Surrogate-model predictions

Calculations on RhSi(110) on CaBr2(110) with ML-estimated r²SCAN+rVV10 (remark: this method failed a lab check: work of separation) yield a work of separation per unit area of 0.3 J m-2.

Calculations on YSi(010) on body-centered cubic W(100) with ML-estimated r²SCAN+rVV10 yield a work of separation per unit area of 3.1 J m-2.

With ML-estimated r²SCAN+rVV10, we obtain for CoGe(001) on SrGa4O7(100) (remark: this method failed a lab check: work of separation) a work of separation per unit area of 1.8 J m-2.

With ML-estimated r²SCAN+rVV10, we obtain for GeSe(100) on BaZnOS(011) a work of separation per unit area of 0.6 J m-2.

Calculations on the CrB-structured YSi(111)/Ag(111) interface with ML-estimated r²SCAN+rVV10 (remark: this method has passed no lab check, and failed one on pairs that react) yield an interface separation energy of 1.7 J m-2.

Calculations on P-3m1 Ti2O(01-11) on Pnma CaSnO3(010) with ML-estimated r²SCAN+rVV10 (remark: this method failed a lab check: work of separation) yield a work of separation per unit area of 3.8 J m-2.

With ML-estimated r²SCAN+rVV10, we obtain for P4/mmm CuAu(101) on P6/mmm MgB2(10-11) a work of separation per unit area of 2.4 J m-2.

With ML-estimated r²SCAN+rVV10, we obtain for P63/mmc Zr(0001) on I41/amd TiO2(101) (remark: this method failed a lab check: work of separation) a work of separation per unit area of 2.8 J m-2.

With ML-estimated r²SCAN+rVV10, we obtain for Co2MnSi(110) on Hf5Ge3(10-10) a work of separation per unit area of 4 J m-2.

Calculations on trigonal SiO2(10-10) on Sr2B2O5(101) with ML-estimated r²SCAN+rVV10 yield a work of separation per unit area of 1 J m-2.

Calculations on Pm-3m PrMg(111) on Pm-3m FeRh(100) with ML-estimated r²SCAN+rVV10 yield a work of separation per unit area of 3.1 J m-2.

Calculations on Pbcn FeAl3Si2(001) on P4/mmm BaNb4O6(001) with ML-estimated r²SCAN+rVV10 yield a work of separation per unit area of 2.2 J m-2.

Calculations on ZrS2(0001) on Ca4P2O(001) with ML-estimated r²SCAN+rVV10 yield a work of separation per unit area of 0.6 J m-2.

With ML-estimated r²SCAN+rVV10, we obtain for Pna21 ZnCl2(100) on Fdd2 Sr3As4(010) a work of separation per unit area of 1.1 J m-2.

With ML-estimated r²SCAN+rVV10, we obtain for Cmcm AgCuS(010) on Pnma LaYO3(100) a work of separation per unit area of 0.8 J m-2.

Calculations on LaPb3(110) on NbRuSb(110) with ML-estimated r²SCAN+rVV10 (remark: this method failed a lab check: work of separation) yield a work of separation per unit area of 1.9 J m-2.

With ML-estimated r²SCAN+rVV10, we obtain for TiIr3(100) on Ta2AlC(0001) a work of separation per unit area of 7 J m-2.

Calculations on PrMg(100) on Zn2V2O7(110) with ML-estimated r²SCAN+rVV10 (remark: this method failed a lab check: work of separation) yield a work of separation per unit area of 3.3 J m-2.

With ML-estimated r²SCAN+rVV10, we obtain for R-3m HgIn(10-14) on P6/mmm HfB2(0001) a work of separation per unit area of 3 J m-2.

With ML-estimated r²SCAN+rVV10, we obtain for Hf2Si(001) on In(110) a work of separation per unit area of 2.7 J m-2.

Calculations on PtSe2(0001) on BaMoO3(111) with ML-estimated r²SCAN+rVV10 yield a work of separation per unit area of 1.7 J m-2.

With ML-estimated r²SCAN+rVV10, we obtain for Ir(110) on V(110) a work of separation per unit area of 6.7 J m-2.

Calculations on the rock salt-structured VC(001)/Pt3Sn(111) interface with ML-estimated r²SCAN+rVV10 (remark: this method has passed no lab check, and failed one on pairs that react) yield an interface separation energy of 2.1 J m-2.

With ML-estimated r²SCAN+rVV10, we obtain for SrMg(111) on Pd(111) a work of separation per unit area of 3.4 J m-2.

With ML-estimated r²SCAN+rVV10, we obtain for Ni2Ge(001) on Mn2Au(001) a work of separation per unit area of 3.6 J m-2.

With ML-estimated r²SCAN+rVV10, we obtain for R-3m TlSbTe2(0001) on R-3m Sb2Te3(0001) a work of separation per unit area of 0.3 J m-2.

Calculations on YB12(110) on Li2Se(110) with ML-estimated r²SCAN+rVV10 (remark: this method failed a lab check: work of separation) yield a work of separation per unit area of 1.3 J m-2.

Calculations on Rh(100) on tetragonal PbTiO3(100) with ML-estimated r²SCAN+rVV10 (remark: this method failed a lab check: work of separation) yield a work of separation per unit area of 1.8 J m-2.

With ML-estimated r²SCAN+rVV10, we obtain for Li(100) on RhSi(100) a work of separation per unit area of 2.2 J m-2.

Calculations on LaSn3(110) on Al(110) with ML-estimated r²SCAN+rVV10 yield a work of separation per unit area of 1.4 J m-2.

Calculations on Nb4AlC3(0001) on In(110) with ML-estimated r²SCAN+rVV10 yield a work of separation per unit area of 2.9 J m-2.

Calculations on Pd(001) on Ta-ended TaB2(0001) (aluminium diboride structure) with ML-estimated r²SCAN+rVV10 (remark: this method has passed no lab check, and failed one on pairs that react) yield an interface separation energy of 5.8 J m-2.